At the ML-r²SCAN level, the a-SiO$_{2}$/a-HfO$_{2}$ interface with Na–Mg oxide interlayer (cation ratio 50:50) (remark: a learned potential made the glass; this method failed a lab check; the HfO2 is largely crystalline) shows a change in threshold voltage of -1.061 V.
According to ML-r²SCAN+rVV10, Y$_{2}$O$_{3}$(110) covered by Cu$_{2}$CdGeSe$_{4}$(001), coincidence cell 2 (remark: this method failed a lab check) has a work of separation of 0.77 J/m2.
According to ML-r²SCAN+rVV10, a-Si-Al-Zr-O (cation ratio Si:Al:Zr = 79:15:6) (remark: a learned potential made the glass) has a Young's modulus E of 70 GPa.
At the ML-GGA-PBEsol level, BaCoN [P63/mmc] shows a shear modulus of 38.7 GPa.